Compound & Symmetry & Method & Elastic constant (C33) [GPa] \\
\hline
Ni$_9$B$_4$Ir$_6$N$_2$ & C2/m & ML-r²SCAN & 400 \\
Nd2ThGa4Ag2Hg4 & P3m1 & ML-r²SCAN & 107 \\
Mg$_2$SrAs$_2$ & P$\bar{3}$m1 & ML-r²SCAN+rVV10 & 99 \\
Nb$_6$P$_2$O & C2/m & ML-r²SCAN & 341 \\
Li3Gd3Al4Si5O22 & Pnma & ML-r²SCAN & 248 \\
ScP$_5$Y$_4$ & P4/mmm & ML-r²SCAN & 196 \\
Mg2YSb2 & P4/mbm & ML-r²SCAN+rVV10 & 97 \\
Al$_8$Y$_4$Th & I4/mmm & ML-r²SCAN & 150 \\
ordered CuIn$_{0.5}$Ga$_{1.5}$ & P$\bar{4}$m2 & ML-r²SCAN & 131 \\
InCd$_8$Al$_3$Ca$_6$ & Imm2 & ML-r²SCAN & 79 \\
Pt$_9$S$_2$Sb & P4/mmm & ML-r²SCAN & 231 \\
Zn$_3$Au$_2$Cu & P4/mmm & ML-r²SCAN & 138 \\
Bi$_4$Sb$_3$S & Pm & ML-r²SCAN+rVV10 & 48 \\
USi$_{12}$Ni$_3$ & P$\bar{6}$m2 & ML-r²SCAN & 222 \\
CuPtSb$_2$ & P$\bar{3}$m1 & ML-r²SCAN & 172 \\
Zn$_6$Sc$_2$Sr & P6/mmm & ML-r²SCAN & 87 \\
K$_2$ThN$_6$H$_{12}$ & R$\bar{3}$c & ML-r²SCAN & 36 \\
Al$_6$CuY & P4/mmm & ML-r²SCAN & 148 \\
CuTaP$_4$O$_{13}$ & P2$_1$ & ML-r²SCAN+U & 65 \\
Ag$_3$Ga$_2$Y$_3$ & P$\bar{6}$2m & ML-r²SCAN & 102 \\
Y6FeSn2S14 & P3 & ML-r²SCAN & 85 \\
Ba$_3$SbV$_2$O$_9$ & Cm & ML-r²SCAN+U & 232 \\
Ba2B5 & Pma2 & ML-r²SCAN & 114 \\
CrNb$_4$S & P4/mcc & ML-r²SCAN & 299 \\